The following values are all machine-learning estimates of the named functional's results, rather than calculations or measurements. Some random noise has been added.

Modelling the Cu(111)/YB6(111) (calcium hexaboride structure) boundary decorated with C impurities at 1.3e15 cm⁻² (remark: not checked against measurements) with estimated r2SCAN, one finds that the relaxed work of separation is 1.2 J/m².
The work of separation (relaxed, with the impurity staying on whichever surface gives the lower energy) obtained with estimated r2SCAN+rVV10 for the Sb(0001)/cubic perovskite-type KMgF3(110) interface after the addition of 3.0 atoms of C per square nanometre (remark: this method failed a lab check: a work of adhesion's change between two substrates) is about 0.2 J/m².
For the relaxed adhesion energy (work per area to split the interface, minimized over which surface keeps the impurity) of the Cu(111)-on-anti-rutile-type Ti2N(111) interface carrying S at 10.9 atoms per nm² (remark: this method has passed no lab check, and failed one on pairs that react), estimated r2SCAN+rVV10 yields 1.73 J/m².
Question: For an interface holding S at 1 monolayer coverage between Au(111) and V-ended SrVO3(001) (cubic perovskite structure) (remark: this method has passed no lab check, and failed one on pairs that react), what is the relaxed work of adhesion in estimated r2SCAN+rVV10? Answer: 0.9 J/m².
Q: What is the estimated r2SCAN relaxed interfacial work of separation for the interface between Ta(110) and bixbyite-type Sc2O3(110) containing 4.4 B atoms per square nanometre (remark: not checked against measurements)? A: 1.55 J/m².
The estimated r2SCAN+rVV10 data give the relaxed separation work for a layer of Au(001) on a substrate of Hf-ended orthorhombic perovskite-type SrHfO3(101) with O at an areal density of 1.5 nm^-2 sandwiched between them (remark: this method failed a lab check: a work of adhesion's change between two substrates) as 1.40 J/m².
Next is the Ti(0001)/AlF3(10-10) (rhombohedral trifluoride structure) stack with 8.3 F atoms per square nanometre between the layers (remark: this method failed a lab check: a work of adhesion's change between two substrates), where estimated r2SCAN+rVV10 puts the relaxed work of separation (impurity left on the energetically preferred surface) at 0.7 J/m2.
Question: For the Pt(111)/Al2O3(0001) (corundum structure) stack with a sheet density of 1.0e15 Cl atoms per cm² between the layers (remark: not checked against measurements), what is the relaxed film-substrate work of separation in estimated r2SCAN? Answer: about 0.3 J/m².
The interfacial work of separation (both surfaces relaxed, impurity retained by the one that binds it more strongly) obtained with estimated r2SCAN+rVV10 for the TiN(001)-on-fluorite-type CaF2(110) interface carrying 0.28 ML of Mn (remark: this method failed a lab check: a work of adhesion's change between two substrates) is about 1.1 J/m².
Note on Al3Sc(111) on NbB(010) (CrB structure) with 3.2e14 atoms/cm² of O between them (remark: this method has passed no lab check, and failed one on pairs that react): relaxed adhesion energy (work per area to split the interface, minimized over which surface keeps the impurity) with estimated r2SCAN+rVV10 is 3.0 J/m².
The work of separation for the Ir(111)/Ta2O5(110) (B-type pentoxide structure) interface after the addition of 1.1e15 atoms/cm² of Al (remark: this method failed a lab check: a work of adhesion's change between two substrates), according to estimated r2SCAN+rVV10, is about 2.39 J/m2.
Estimated r2SCAN predicts the relaxed adhesion energy (work per area to split the interface, minimized over which surface keeps the impurity) for Mg(0001) on ζ-Fe2N-type Mo2C(111) with an amount of F equivalent to 0.75 ML between them (remark: not checked against measurements) to be 1.8 J/m2.
Estimated r2SCAN predicts the impurity-modified work of separation for GeO2(100) (rutile structure) covered first with F at 6.6 atoms per nm² and then with Au(001) (remark: not checked against measurements) to be 1.2 J/m2.
Estimated r2SCAN+rVV10 puts the relaxed work of separation (cost per unit area of detaching the film, with the impurity on the more favourable face) for a film of In(101) on β-YF3-type YF3(111) with an amount of Zr equivalent to 0.54 ML at the interface (remark: this method failed a lab check: a work of adhesion's change between two substrates) at 0.67 J/m2.
Density functional theory with estimated r2SCAN+rVV10 puts the work of separation after relaxation for C-ended WC(0001) (tungsten carbide structure) coated with Cr(110), with Cl at 0.83 monolayer coverage at the boundary (remark: this method has passed no lab check, and failed one on pairs that react) at 1.45 J/m².
